Estimates, from a fitted model

compound | ML-estimated elastic constant C13 [GPa]
LuP0.85As0.15O4 = 110
BeHgNi2 = 132
BaGa5 = 33.4
Mg0.98N0.02O2H2 = 8.5
copper(II) iodide [P42/mnm] = 13.5
calcium hydride fluoride = 36.6
germanium carbide = 73
barium bromide chloride = 21.9